Surrogate-model predictions

- rhombohedral LaAlO3(11-20) on top of Xe(110): ML-predicted r²SCAN+rVV10 work of separation 0.24 J/m^2
- Fddd TiSi2(010) on Cmcm LaRh(010): ML-predicted r²SCAN+rVV10 work of separation 2.38 J/m^2
- Si(100) on top of CsAu(100): ML-predicted r²SCAN+rVV10 work of separation 1.62 J/m^2
- body-centered cubic W(110) on top of ZnCr2O4(100): ML-predicted r²SCAN+rVV10 (remark: this method failed a lab check: work of separation) work of separation 2.81 J/m^2
- TiIr3(100) on top of LaRu2(100): ML-predicted r²SCAN+rVV10 work of separation 4.69 J/m^2
- CuPd(110) bonded to WO3(001): ML-predicted r²SCAN+rVV10 (remark: this method failed a lab check: a work of adhesion's change between two substrates) work of separation 0.73 J/m^2
- F-43m NiMnSb(100) on I4/mcm Ba3TiS5(001): ML-predicted r²SCAN+rVV10 (remark: this method failed a lab check: work of separation) work of separation 1.16 J/m^2
- Zr2InN(0001) on top of CrB(010): ML-predicted r²SCAN+rVV10 work of separation 5.14 J/m^2
- IrO2(101) on top of TaNi3(010): ML-predicted r²SCAN+rVV10 work of separation 4.55 J/m^2
- PdTe(10-11) on top of Ti3B4(001): ML-predicted r²SCAN+rVV10 work of separation 3.12 J/m^2
- Pd7Se2(100) on top of YMg(110): ML-predicted r²SCAN+rVV10 work of separation 3.55 J/m^2
- CaNb2O6(010) on top of Zn2PN3(100): ML-predicted r²SCAN+rVV10 work of separation 1.58 J/m^2
- Pd4Se(100) on top of YPt2(100): ML-predicted r²SCAN+rVV10 work of separation 4.13 J/m^2
- Fm-3m LaS(100) on I41/amd Sn(110): ML-predicted r²SCAN+rVV10 work of separation 1.26 J/m^2
- Mo2GaC(0001) on top of Fe3Si(110): ML-predicted r²SCAN+rVV10 work of separation 5.23 J/m^2
- Pt3Sn(111) on ReB2(11−20) (rhenium diboride structure): ML-predicted r²SCAN+rVV10 (remark: this method has passed no lab check, and failed one on pairs that react) work of separation 3.91 J/m^2
- LaZn5(0001) on top of rhombohedral InSe(0001): ML-predicted r²SCAN+rVV10 (remark: this method failed a lab check: work of separation) work of separation 0.54 J/m^2
- R-3m RbSmS2(10-14) on F-43m ErNiSb(110): ML-predicted r²SCAN+rVV10 work of separation 1.01 J/m^2
- Sb(0001) on top of IrSi(010): ML-predicted r²SCAN+rVV10 work of separation 1.3 J/m^2
- Cu3Au(111) bonded to SrMoO3(110): ML-predicted r²SCAN+rVV10 (remark: this method has passed no lab check, and failed one on pairs that react) work of separation 1.42 J/m^2
- Pm-3m ThTe(111) on P4/mmm MnAl(001): ML-predicted r²SCAN+rVV10 work of separation 2.57 J/m^2
- Nb3B2(110) on top of NdSb(100): ML-predicted r²SCAN+rVV10 work of separation 2.4 J/m^2
- Ti9Se2(010) on top of Hf3Al3C5(0001): ML-predicted r²SCAN+rVV10 work of separation 2.16 J/m^2
- Fe3Al2Si4(010) on top of InSe(0001) [P6_3/mmc]: ML-predicted r²SCAN+rVV10 (remark: this method failed a lab check: work of separation) work of separation 1.16 J/m^2